According to ML-r²SCAN, Ca2HgGa (space group Pmc21) has a single-crystal elastic constant C13 of 25 GPa. According to ML-r²SCAN, Hf2InAl (space group P4/mmm) has a single-crystal elastic constant C13 of 83 GPa. According to ML-r²SCAN, Ba3NiSb2Zn9 (space group P-3m1) has a single-crystal elastic constant C13 of 28 GPa. At the ML-r²SCAN level, La4Pd3Sn (space group Pmm2) shows a single-crystal elastic constant C13 of 53 GPa. According to ML-r²SCAN, IrAu2Ga4 (space group C2/m) has a single-crystal elastic constant C13 of 76 GPa. According to ML-r²SCAN, Mg3Ga12Sn (space group P4/mmm) has a single-crystal elastic constant C13 of 50 GPa. At the ML-r²SCAN+rVV10 level, Ca4Si2TeS7 (space group Ama2) shows a single-crystal elastic constant C13 of 31 GPa. At the ML-r²SCAN+U and HSE06 level, Rb3CoO3 (space group P63/m) shows a single-crystal elastic constant C13 of 20 GPa. According to ML-r²SCAN, YPtZn11 (space group C2/m) has a single-crystal elastic constant C13 of 74 GPa. At the ML-r²SCAN level, AgCaAs (space group Pnma) shows a single-crystal elastic constant C13 of 39 GPa. At the ML-r²SCAN level, Ni8Sn8Bi3S9 (space group I-4m2) shows a single-crystal elastic constant C13 of 51 GPa. At the ML-r²SCAN level, Hf4SnC2Si (space group P-6m2) shows a single-crystal elastic constant C13 of 99 GPa. At the ML-r²SCAN level, HfCu2Ag5 (space group Immm) shows a single-crystal elastic constant C13 of 93 GPa. At the ML-r²SCAN level, InMgAg (space group P-62m) shows a single-crystal elastic constant C13 of 47 GPa. According to ML-r²SCAN+U, CdNiPdF6 (space group P-31c) has a single-crystal elastic constant C13 of 80 GPa. According to ML-r²SCAN+rVV10, Ra3Sr9As16 (space group Fdd2) has a single-crystal elastic constant C13 of 23 GPa.